Estimated by a model fitted to DFT

| Compound | Symmetry | Case | Functional | Result |
|---|---|---|---|---|
| 4H-silicon carbide | - | F-Co pair (F_C–Coᵢ) | estimated HSE06 hybrid DFT | binding energy (positive if they attract) (F_C(+2) + Co_i(+1) → F_C–Co_i(+3)) -0.17 eV |
| carbon (C) | Fd3̄m, cubic | Be-Be pair (Be_C–Be_C) | estimated HSE06 hybrid DFT | binding energy (positive if they attract) (Be_C(-2) + Be_C(-1) → Be_C–Be_C(-3)) -1.48 eV |
| hafnium silicate (HfSiO₄) | I4₁/amd, tetragonal | Al-In pair (Al_Si–In_Hf) | ML-estimated HSE06 hybrid DFT | binding energy (positive if they attract) (Fermi level at mid-gap) -0.33 eV |
| sapphire (aluminum oxide) | - | Nb-Sn pair (Nb_Al–Sn_Al) | surrogate HSE06 hybrid DFT | binding energy (positive if they attract) (Nb_Al(0) + Sn_Al(-1) → Nb_Al–Sn_Al(-1)) 0.78 eV |
| monoclinic hafnia | P2₁/c, monoclinic | F-Li pair (Fᵢ–Liᵢ) | ML-estimated HSE06 hybrid DFT | binding energy (positive if they attract) (F_i(0) + Li_i(+1) → F_i–Li_i(+1)) 0.45 eV |
| cubic indium(III) oxide | - | Zr-Ni pair (Zr_In–Niᵢ) | estimated HSE06 hybrid DFT | binding energy (positive if they attract) (Fermi level at mid-gap) -0.83 eV |
| low quartz (silica) | - | Li-H pair (Li_Si–Hᵢ) | ML-estimated HSE06 hybrid DFT | binding energy (positive if they attract) (Li_Si(-3) + H_i(+1) → Li_Si–H_i(-2)) 4.4 eV |
| HfZrO4 | Pc | S on O's site next to Y on Hf's site, an ordered alloy | surrogate HSE06 hybrid DFT | binding energy (positive if they attract) (S_O(+4) + Y_Hf(-1) → S_O–Y_Hf(+3)) 0.84 eV |
| zincite (zinc oxide) | - | N-Zn pair (Nᵢ–Znᵢ) | estimated HSE06 hybrid DFT | binding energy (positive if they attract) (Fermi level at the valence band's top) -0.87 eV |
| β-gallium(III) oxide | C2/m, monoclinic | In-Sc pair (In_Ga–Sc_Ga) | estimated HSE06 hybrid DFT | binding energy (positive if they attract) (between neutral defects) 0.01 eV |
| m-zirconium dioxide | - | Ca-S pair (Ca_Zr–S_O) | ML-HSE06 hybrid DFT | binding energy (positive if they attract) (Fermi level at the host's own trapped hole's level) 1.68 eV |
| diamond cubic Si | Fd-3m | interstitial N next to interstitial Na | ML-predicted HSE06 hybrid DFT | binding energy (positive if they attract) (between neutral defects) 1.48 eV |
| disilicon dinitride oxide (Si₂N₂O) | Cmc2₁, orthorhombic | La-N pair (La_Si–N_O) | ML-HSE06 hybrid DFT | binding energy (positive if they attract) (La_Si(0) + N_O(0) → La_Si–N_O(0)) 1.06 eV |
| zinc-blende gallium phosphide | - | C-Zn pair (C_P–Zn_Ga) | ML-predicted HSE06 hybrid DFT | binding energy (positive if they attract) (between neutral defects) -0.17 eV |
| 2H-molybdenum disulphide | - | vacancy-Cl pair (V_S–Clᵢ) | surrogate HSE06 hybrid DFT | binding energy (positive if they attract) (v_S(0) + Cl_i(+1) → v_S–Cl_i(+1)) 1.44 eV |
| ceria (cerium dioxide) | - | Be-Mn pair (Beᵢ–Mnᵢ) | estimated HSE06 hybrid DFT | binding energy (positive if they attract) (between neutral defects) 0.63 eV |